Machine-learning estimates (not calculations).

GaSb (110) on Tb₂O₂Te (101) / ML-r²SCAN+rVV10 (remark: this method failed a lab check) / work of separation: 0.4 J/m²
ScSe/6H-SiC (0001̄) stack / ML-r2SCAN meta-GGA / interface energy: 1.3 J/m²
Zr₁₂Sc₃C₄O₆ (space group I4̄2d, no. 122) / ML-r2SCAN meta-GGA / predicted band gap: 0.0 eV
CdV₂O₆ (space group P1, no. 1) / ML-r2SCAN meta-GGA / formation energy: -2.3 eV per atom